Estimates only: a machine-learned model predicted what each named method would give, and no value below is a calculation or measurement. Some random noise has been added.

The table lists the ML-estimated r2SCAN relaxed adhesion energy (work per area to split the interface, minimized over which surface keeps the impurity) for the Pb(001)/Mo2C(111) (ζ-Fe2N structure) interface with 1/3 ML of S (remark: not checked against measurements) as 0.5 J/m2.
Turning to an overlayer of Bi(0001) on Pd2Si(0001) (Fe2P structure) with H at 2/3 monolayer coverage at the buried interface (remark: not checked against measurements), the ML-estimated r2SCAN work of separation after relaxation amounts to 0.68 J/m2.
With the ML-estimated r2SCAN functional, the separation energy per unit area (after relaxation, impurity kept on the side that minimizes the energy) for an interface holding Ti at a dose of 1.3e15 cm^-2 between Ir(001) and Ga2O3(11-20) (corundum structure) (remark: not checked against measurements) works out to 3.6 J/m2.
Evaluating the film-substrate work of separation (including relaxation, with the impurity remaining on the surface where it is more stable) for the Cr(110)/rock salt-type VC(110) boundary decorated with C impurities at 1.1e15 cm⁻² (remark: not checked against measurements) with ML-estimated r2SCAN gives about 3.88 J/m2.
As for Cu(001) on TaN-ended ε-Fe2N-type Ta2N(-12-11) with Mn at 3.9 atoms per nm² where the two meet (remark: this method has passed no lab check, and failed one on pairs that react), the relaxed work of separation (cost per unit area of detaching the film, with the impurity on the more favourable face) with ML-estimated r2SCAN+rVV10 comes out at 3.54 J/m².
At the ML-estimated r2SCAN+rVV10 level, the work of adhesion (energy per area to part the interface into relaxed surfaces, leaving the impurity where the energy is lower) for a layer of Ir(111) on a substrate of TiO2(101) (rutile structure) with O at 3.0 atoms per nm² sandwiched between them (remark: this method failed a lab check: a work of adhesion's change between two substrates) is about 1.2 J/m².
Estimated relaxed separation work (lower of the values for leaving the impurity on the film or on the substrate) for In(101) bonded to Sr-ended SrVO3(001) (cubic perovskite structure) with 9.6 atoms/nm² of N in between (remark: this method has passed no lab check, and failed one on pairs that react) (ML-estimated r2SCAN+rVV10): 0.32 J/m2.
[ML-estimated r2SCAN] The separation energy per unit area (after relaxation, impurity kept on the side that minimizes the energy) for Mo(110) in contact with V-ended V3Si(001) (A15 structure) across an interface containing O at a dose of 6.9e14 cm^-2 (remark: not checked against measurements) is 2.1 J/m2.
Next is NiAl(110) on N-ended Ta2N(-12-11) (ε-Fe2N structure) with 6.9 atoms of N per square nanometre where the two meet (remark: not checked against measurements), where ML-estimated r2SCAN puts the relaxed separation work at 2.1 J/m².
The short answer is that the ML-estimated r2SCAN impurity-modified work of separation for Au(001)/Sc2O3(110) (bixbyite structure) with 10.3 Mg atoms per square nanometre between film and substrate (remark: not checked against measurements) is about 1.5 J/m2.
The work of separation (relaxed, with the impurity staying on whichever surface gives the lower energy) that ML-estimated r2SCAN assigns to the RuAl(110)/baddeleyite-type ZrO2(111) interface after the addition of S impurities at 1.0e15 cm⁻² (remark: not checked against measurements) is 0.1 J/m2.
